A fitted model's guesses for possibly hypothetical materials (not first-principles results).

| crystal | space group | functional | estimated band-gap energy [eV] |
|---|---|---|---|
| triclinic As8Cd4Ge2SiSn | P1, #1 | ML-HSE06 | 0.79 |